Approximate values: calculated results with some random noise added.

Our approximate DFT-r2SCAN estimate of the interfacial segregation energy (Si bulk reference) for Se in place of Ge or Si at the interface of Ge on Si(001) (1.69×10¹⁴ per cm²) is about 0.02 eV.
The metastable (4-/5-) defect level above the top of the valence band obtained with approximate PBE0 for the vacancy–vacancy complex (V_O–V_Zr) in ZrHfO4 (Pc, No. 7, chemically ordered alloy) is about 6.49 eV.
Density functional theory with approximate DFT-r2SCAN puts the (0/2-) defect level above the top of the valence band for the Zn–vacancy complex (Zn_Ga–V_As) in zinc-blende GaAs (F-43m, No. 216) (remark: the host may rearrange around Zn_Ga–v_As(-2)) at about 1.04 eV.
The approximate DFT-r2SCAN value of the interfacial segregation energy (Si bulk reference) for In replacing Ge or Si at the interface between Ge and the Si(001) substrate (0.84×10¹⁴ atoms/cm²) is -0.4 eV.
Based on approximate DFT-HSE06, the E_b (positive means attraction) for neutral defects for the Cl–vacancy complex (Cl_S–V_S) in 2H-WS2 is estimated at about 1.0 eV.
System: WSSe on WSe2 (remark: this method failed a lab check: barrier for holes); functional: approximate r²SCAN+rVV10 with HSE06 band edges; valence band offset E_v(WSe2) − E_v(WSSe): about -0.12 eV.
